Surrogate-model predictions

ML-r2SCAN meta-GGA run on Ga1 Sb1, vacancy-mediated Zr diffusion on the Ga sublattice, charge state +1 finished: migration barrier = 1.91 eV